Estimated by a model fitted to DFT

## SiC (F-43m), +1 state of vacancy-mediated Cl_C (V_C partner), 3C
surrogate HSE06 results
rate-limiting migration barrier: 4.26 eV

## tetragonal ZrO2, +2 state of diffusing Cr interstitials
ML-r2SCAN results
migration enthalpy: 2.25 eV